Calculated results with some random noise added

According to approximate HSE06, H at an interstitial site and a single Zr atom replacing Hf on neighbouring sites in monoclinic HfO2 [P21/c] has an energy of the +1/-1 transition above the valence band top of 4 eV.